# Predictions of a model fitted to DFT for known or invented materials (not calculations)

Within ML-r2SCAN, CaLa4Au5 (P4/mmm) is found to have an ε″ (interband, 0.5 eV) of 61.